Estimated by a model fitted to DFT

| crystal | functional | remark | work of separation [J/m^2] |
|---|---|---|---|
| P63/mmc Tm(0001) on Cmcm NbB(010) | ML-r2SCAN+rVV10 | - | 3.62 |
| rhombohedral RbPrSe2 (10-11) on top of tetragonal Nd2O2Te (103) | ML-r2SCAN+rVV10 | - | 0.65 |
| orthorhombic SrSn (010) on top of hexagonal MgB2 (0001) | ML-r2SCAN+rVV10 | - | 1.95 |
| Pm-3m Fe4N(100) on Fd-3m SrPd2(110) | ML-r2SCAN+rVV10 | - | 3.09 |
| cubic Pd3Sn (110) on top of tetragonal CuInS2 (110) | ML-r2SCAN+rVV10 | this method failed a lab check: work of separation | 1.88 |
| P63/mmc Co(10-11) on Pnma Nb2C(100) | ML-r2SCAN+rVV10 | - | 3.33 |
| tetragonal MnIr (110) on top of monoclinic Cu2SnS3 (010) | ML-r2SCAN+rVV10 | this method failed a lab check: work of separation | 2.48 |
| orthorhombic Hf3AlN (001) on top of CsCl-type TbZn (110) | ML-r2SCAN+rVV10 | - | 2.71 |
| hexagonal Ti2AlC (0001) on top of triclinic CaGe2O5 (10-1) | ML-r2SCAN+rVV10 | this method failed a lab check: work of separation | 4.4 |
| Fm-3m Ni(110) on P63/mmc NbSe2(0001) | ML-r2SCAN+rVV10 | - | 1.96 |
| α-Pt2Si (100) on top of cubic TlBr (100) | ML-r2SCAN+rVV10 | this method failed a lab check: work of separation | 0.61 |
| C15 YPt2 (100) on top of cubic SrTiO3 (110) | ML-r2SCAN+rVV10 | this method failed a lab check: work of separation | 1.69 |
| P6/mmm HfB2(0001) on Im-3m Li(111) | ML-r2SCAN+rVV10 | - | 3.62 |
| bcc W (111) on top of fcc Rh (100) | ML-r2SCAN+rVV10 | - | 5.47 |
| cubic PdCu3 (100) on top of tetragonal Ti5Te4 (110) | ML-r2SCAN+rVV10 | - | 1.77 |
| cubic LaSn3 (110) on top of tetragonal CaHCl (001) | ML-r2SCAN+rVV10 | this method failed a lab check: work of separation | 0.3 |
| Cmmm Ta5B6(010) on Im-3m Mo(100) | ML-r2SCAN+rVV10 | - | 6.36 |
| cubic CoAl (110) on top of L10 MnPt (001) | ML-r2SCAN+rVV10 | - | 4.14 |
| hexagonal SrAgP (0001) on top of hexagonal WS2 (0001) | ML-r2SCAN+rVV10 | - | 0.93 |
| B2 YAg (111) on top of tetragonal TaMoN (001) | ML-r2SCAN+rVV10 | - | 1.74 |
| Ir (001)/HfO2 (111) (baddeleyite structure) interface | ML-r2SCAN+rVV10 | this method failed a lab check: a work of adhesion's change between two substrates | 1.55 |
| orthorhombic CuTe (001) on top of hexagonal Ti (0001) | ML-r2SCAN+rVV10 | - | 2.13 |
| bcc W (100) on top of hexagonal Nb3Te4 (10-10) | ML-r2SCAN+rVV10 | - | 2.83 |
| Pm-3m HfRu(111) on Pm-3m BaNbO3(111) | ML-r2SCAN+rVV10 | - | 3.19 |
| fcc Pb (100) on top of rhombohedral Fe2O3 (0001) | ML-r2SCAN+rVV10 | this method failed a lab check: work of separation | 1.19 |
| Ta (110)/Mo2N (100) (anti-anatase type) interface | ML-r2SCAN+rVV10 | this method has passed no lab check, and failed one on pairs that react | 4.45 |
| hexagonal Hf3Al3C5 (0001) on top of hexagonal Pd2Si (10-10) | ML-r2SCAN+rVV10 | - | 3.25 |
| rock-salt GdSb (100) on top of pyrite-type PdSb2 (100) | ML-r2SCAN+rVV10 | - | 1.37 |
| B2 HoMg (110) on top of L12 ScRh3 (100) | ML-r2SCAN+rVV10 | - | 4.21 |
| hexagonal TiSe (10-10) on top of tetragonal AgAlSe2 (110) | ML-r2SCAN+rVV10 | this method failed a lab check: work of separation | 0.58 |
| Ag (111)/GeO2 (100) (rutile structure) interface | ML-r2SCAN+rVV10 | this method failed a lab check: a work of adhesion's change between two substrates | 0.63 |
| Nb (110)/PbO (001) (litharge type) interface | ML-r2SCAN+rVV10 | this method failed a lab check: a work of adhesion's change between two substrates | 0.72 |